crystal; symmetry; system; theory; ionization energy [eV]
Na₂Cu(CO₃)₂; Fdd2, #43; (100)-oriented surface, from the bulk band edges; ML-DFT (r2SCAN); 5.75
La2GaN3; C2/c; (001) surface, from the bulk band edges; ML-r²SCAN+rVV10; 4.31
Zr₃Sn₁₂H₂Br₂O₂₇; R3̄m, #166; (0001)-oriented surface, from the bulk band edges; ML-hybrid DFT (HSE06); 7.22
HgZnTe₂; Pmn2₁, #31; (110)-oriented surface, from the bulk band edges; ML-hybrid DFT (HSE06); 5.30